{"compound": "InZn2SrGe", "space_group": "No. 107", "method": "ML-r2SCAN", "second-order elastic constant C13 [GPa]": 35}
{"compound": "Mn2Al3GaFe4Co2C3", "space_group": "P4/mmm", "method": "ML-r2SCAN", "400–700 nm absorption cross section per volume of a sphere in water in the small-particle limit [μm²/μm³]": 14.9}